Estimates for ideal, clean interfaces

| crystal | method | remark | result |
|---|---|---|---|
| Pm-3m CsCl (110) covered by Fm-3m BaO (100) | ML-estimated r2SCAN+rVV10 | - | ideal work of separation (W_sep) 0.41 J m⁻² |
| Cmcm ScGe(010) on P4mm BaTiO3(110) | ML-estimated r2SCAN+rVV10 | this method failed a lab check: work of separation | ideal work of separation (W_sep) 1.51 J m⁻² |
| P6/mmm TaB2(0001) on Fm-3m TiN(100) | ML-estimated r2SCAN+rVV10 | - | ideal work of separation (W_sep) 2.89 J m⁻² |
| P-62m SrP (10-10) covered by P-3m1 MgI2 (01-11) | ML-estimated r2SCAN+rVV10 | - | ideal work of separation (W_sep) 1.03 J m⁻² |
| F-43m SiC (110) covered by Fm-3m Ca (110) | ML-estimated r2SCAN+rVV10 | this method failed a lab check: work of separation | ideal work of separation (W_sep) 2.09 J m⁻² |
| P4_2/n Ag4SiO4 (110) covered by Fm-3m K2Se (111) | ML-estimated r2SCAN+rVV10 | - | ideal work of separation (W_sep) 1.04 J m⁻² |
| P-4m2 AlGaAs2 (001) [zincblende (100)] covered by R-3 La4Ti3O12 (10-14) | ML-estimated r2SCAN+rVV10 | - | ideal work of separation (W_sep) 1.21 J m⁻² |
| P4_2/mnm MnF2 (101) covered by I4/mmm HfH2 (101) | ML-estimated r2SCAN+rVV10 | this method failed a lab check: work of separation | ideal work of separation (W_sep) 1.56 J m⁻² |
| Pnma CaZrO3(100) on P-3m1 Cs2PtC2(10-10) | ML-estimated r2SCAN+rVV10 | - | ideal work of separation (W_sep) 0.36 J m⁻² |
| Fd-3m ZrW2 (100) covered by Pm-3m LaMg (110) | ML-estimated r2SCAN+rVV10 | - | ideal work of separation (W_sep) 2.97 J m⁻² |
| CaMoO4 (001)/TiN (001) interface | ML-estimated r2SCAN+rVV10 | this method failed a lab check: a work of adhesion's change between two substrates | separation work 0.89 J m⁻² |
| Fm-3m TiN(100) on I4/mmm Sr4P2O(001) | ML-estimated r2SCAN+rVV10 | this method failed a lab check: work of separation | ideal work of separation (W_sep) 0.7 J m⁻² |